Surrogate-model predictions

Cmcm ScSi(010) on Fm-3m Rb2PbCl6(111) was studied in estimated r2SCAN+rVV10 (remark: this method failed a lab check: work of separation), where its ideal work of separation equals 2.48 J/m2.

Sb<sub>2</sub>Te<sub>3</sub>(0001) deposited on Ar(111) was studied in estimated r2SCAN+rVV10, where its ideal work of separation equals 0.14 J/m2.

Within estimated r2SCAN+rVV10, HfGe<sub>2</sub>(010) deposited on FePd(101) is found to have an ideal work of separation of 3.19 J/m2.

Within estimated r2SCAN+rVV10, a CuAu(101)/Sr-terminated SrSnO<sub>3</sub>(010) stack (remark: this method failed a lab check: a work of adhesion's change between two substrates) is found to have an ideal work of separation of 0.84 J/m2.

Within estimated r2SCAN+rVV10, a Pb(111)/C-terminated Ti<sub>3</sub>AlC(111) stack (remark: this method has passed no lab check, and failed one on pairs that react) is found to have an ideal work of separation of 1.79 J/m2.

Nb<sub>3</sub>Se<sub>4</sub>(10-10) deposited on TiTc(110) was studied in estimated r2SCAN+rVV10, where its ideal work of separation equals 2 J/m2.

RuAl(100) deposited on MoO<sub>3</sub>(100) was studied in estimated r2SCAN+rVV10 (remark: this method failed a lab check: work of separation), where its ideal work of separation equals 2.05 J/m2.

Within estimated r2SCAN+rVV10, PbClF(001) deposited on BaO<sub>2</sub>(001) is found to have an ideal work of separation of 0.33 J/m2.

WSi<sub>2</sub>(001) deposited on CuAu<sub>3</sub>(110) was studied in estimated r2SCAN+rVV10, where its ideal work of separation equals 2.86 J/m2.

Within estimated r2SCAN+rVV10, TaN(10-10) [P-6m2] deposited on PtS(110) (remark: this method failed a lab check: work of separation) is found to have an ideal work of separation of 1.25 J/m2.

Within estimated r2SCAN+rVV10, P63/mmc Tm(10-10) on Fm-3m Pt(110) is found to have an ideal work of separation of 5.62 J/m2.

RuB<sub>2</sub>(110) deposited on PtSn(10-11) was studied in estimated r2SCAN+rVV10, where its ideal work of separation equals 2.67 J/m2.